crystal	space group	method	mh* along c [m_e]
BaTa2S2O2	P-1	ML-DFT (r2SCAN)	1.47